Machine-learning estimates for materials that may not exist (not first-principles results).

| crystal | symmetry | theory | volume-normalized absorption cross section of a small nanosphere in water (700–1350 nm) [μm²/μm³] |
|---|---|---|---|
| AsScSn2 | Cmcm | ML-r2SCAN | 3.76 |
| SrIrAl4Sn2 | R-3m, No. 166 | ML-r2SCAN | 5.83 |
| Y2TiMn4Ni2Ir20 | P4/mmm, No. 123 | ML-r2SCAN | 2.99 |
| Ta4TiP | I422 | ML-r2SCAN | 4.30 |
| Sr3AuGe3 | Imm2, No. 44 | ML-r2SCAN | 6.71 |
| YPd4Sn3 | Pm | ML-r2SCAN | 5.07 |
| V5Ta3 | P4/mmm, No. 123 | ML-r2SCAN | 5.35 |
| Ag2Au7Mo2 | Immm, No. 71 | ML-r2SCAN | 3.88 |
| Ca3AgAl3B2 | P-62m, No. 189 | ML-r2SCAN | 5.60 |
| Zr2Ru5ZnSi2 | P4/mbm, No. 127 | ML-r2SCAN | 3.97 |
| LaPtAu | Pmma, No. 51 | ML-r2SCAN | 7.25 |
| MgLaPt4Si2 | Amm2, No. 38 | ML-r2SCAN | 6.06 |
| Y8SiP3S4 | P1 | ML-r2SCAN | 22.5 |
| Y2RhAu | P4/mmm, No. 123 | ML-r2SCAN | 7.38 |
| Ti6Ru6OsAl | R-3m | ML-r2SCAN | 2.39 |
| Ba5La6Zr2Mn9O32 | P-3c1 | ML-r2SCAN+U | 13.0 |
| YSc2Zn | Immm, No. 71 | ML-r2SCAN | 6.92 |
| Li3Ge2P | Imma, No. 74 | ML-r2SCAN | 6.28 |
| CaAg4Zn8 | P63mc, No. 186 | ML-r2SCAN | 2.27 |
| ZrPdSn2 | Pmmn, No. 59 | ML-r2SCAN | 4.71 |
| Pd4CuPt | C2/m, No. 12 | ML-r2SCAN | 2.75 |
| LaNiIrIn | P-6m2 | ML-r2SCAN | 5.31 |
| AlZnGaPt10Rh15 | Pmm2, No. 25 | ML-r2SCAN | 2.06 |
| CaMgPt2Si2 | P-6m2 | ML-r2SCAN | 4.39 |